| compound | space group | case | method | remark | result |
|---|---|---|---|---|---|
| ThP(100) [Fm-3m] deposited on Sr2Ta2O7(010) [Cmcm] | - | - | ML-r2SCAN+rVV10 with HSE06 band edges | this method failed a lab check | Ec − EF at the interface -0.03 eV |
| GaAs0.875P0.125/GaP0.5Sb0.5 heterojunction grown on InP(001) | - | - | ML-HSE06 + spin-orbit coupling | this method failed a lab check | conduction band offset Ec(GaP0.5Sb0.5) − Ec(GaAs0.875P0.125) 0.44 eV |
| amorphous zirconium-niobium-tantalum (72 at.% Zr, 16 at.% Nb and 12 at.% Ta) | - | - | ML-r²SCAN | a learned potential made the glass | ρ 7.76 g/cm^3 |
| non-crystalline Al-B-Si-Sr-O (cation ratio Al:B:Si:Sr = 66:19:10:5) | - | - | ML-r2SCAN+rVV10 | a learned potential made the glass | modulus of elasticity in tension 110 GPa |
| RbNaZnO2 | C2/c | - | ML-r²SCAN | - | high-frequency dielectric constant ε∞ 3.18 |
| (001) AgAl3As2Se2 surface | P-4m2 | - | an ML model of the study of adsorption in HSE06 (starting from r2SCAN's structures) | - | HSE06 adsorption energy of H 1.69 eV |
| CoGe9 | Cmcm | (010) surface | ML-RPBE | - | E_ads(N) from RPBE 1.06 eV |
| InAl3N4 | Cm | N vacancy | ML-r2SCAN with HSE06 band edges | further charges may be stable | (+/0) CTL above the VBM 3.31 eV |
| monolayer ZrSe2/VSe2 | - | - | ML-r2SCAN+rVV10 | - | unrelaxed work of adhesion 0.27 J/m^2 |
| Ba4RhPb | C2/m | - | ML-r2SCAN+rVV10 | - | plasma frequency 1.85 eV |
| non-crystalline germanium-tellurium (11 at.% Ge and 89 at.% Te) | - | - | ML-r2SCAN+D3 | a learned potential made the glass | form. energy 0.10 eV per atom |
| Zr3Ag–Al2O3 interface | - | - | ML-r²SCAN | a learned potential made the glass | unrelaxed W_sep 2.52 J/m^2 |
| (121) Ba5Sr4Mg2 surface | Pbam | - | ML-r²SCAN | - | surface formation energy 0.37 J/m^2 |
| MgCl2·H2O | Pnma | - | ML-r2SCAN+U | without LO-TO splitting | highest Γ-point phonon frequency 3775 cm⁻¹ |
| Na2LiHoMg3Te6 | P4/m | (110) surface | ML-r2SCAN+rVV10 | 4f levels left out | ionization potential (IP) 4.65 eV |
| GaAs0.125Sb0.875/In0.875Ga0.125As0.875Sb0.125 heterojunction grown on Al0.5Ga0.5Sb(001) | - | - | ML-HSE06 + spin-orbit coupling | this method failed a lab check | conduction band offset Ec(In0.875Ga0.125As0.875Sb0.125) − Ec(GaAs0.125Sb0.875) -0.67 eV |